Estimated by a model fitted to DFT

According to estimated r²SCAN+rVV10, Ta₄AlC₃ (0001) deposited on Bi₂SiO₅ (110) (remark: this method failed a lab check: work of separation) has a work of separation of 2.53 J/m².

According to estimated r²SCAN+rVV10, Fm-3m ScB12(100) on Fd-3m ScNi2(100) has a work of separation of 4.23 J/m².

According to estimated r²SCAN+rVV10, CoSn₂ (100) deposited on Tm (101̄1) has a work of separation of 2.9 J/m².

According to estimated r²SCAN+rVV10, F-43m LiZnN(110) on Cmcm Ca3VN3(001) has a work of separation of 1.52 J/m².

According to estimated r²SCAN+rVV10, P42/mnm MoO2(101) on Fm-3m ThN(110) has a work of separation of 3.07 J/m².

According to estimated r²SCAN+rVV10, Pm-3m HoRh(111) on Pm-3m HoTl(110) has a work of separation of 2.72 J/m².

According to estimated r²SCAN+rVV10, a Sb (0001) coating on Sc₂Si₂O₇ (110) (remark: this method failed a lab check: a work of adhesion's change between two substrates) has a work of separation of 0.29 J/m².

According to estimated r²SCAN+rVV10, NiSb₂ (010) deposited on Pd₂Si (112̄1) has a work of separation of 1.54 J/m².

At the estimated r²SCAN+rVV10 level, a CuAu (101) coating on TiSi-terminated Ti₅Si₃ (0001) (remark: this method has passed no lab check, and failed one on pairs that react) shows a work of separation of 2.96 J/m².

At the estimated r²SCAN+rVV10 level, Zr₃Si (110) deposited on MgTiO₃ (011̄2) (remark: this method failed a lab check: work of separation) shows a work of separation of 2.54 J/m².

At the estimated r²SCAN+rVV10 level, ScAlO₃ (001) deposited on Sr₃SiO (100) shows a work of separation of 0.97 J/m².

According to estimated r²SCAN+rVV10, NaScO₂ (101̄4) deposited on LuNbO₄ (110) has a work of separation of 1.1 J/m².

According to estimated r²SCAN+rVV10, P63/mmc TaS2(0001) on I-42d CuGaSe2(103) (remark: this method failed a lab check: work of separation) has a work of separation of 0.38 J/m².

According to estimated r²SCAN+rVV10, I4/mmm VNi3(001) on P-31m CaSb2O6(10-12) (remark: this method failed a lab check: work of separation) has a work of separation of 3.18 J/m².

According to estimated r²SCAN+rVV10, Pm-3m YPt3(110) on Fm-3m PaN(100) has a work of separation of 4.1 J/m².

According to estimated r²SCAN+rVV10, RuB₂ (100) deposited on RbO (001) (remark: this method failed a lab check: work of separation) has a work of separation of 0.45 J/m².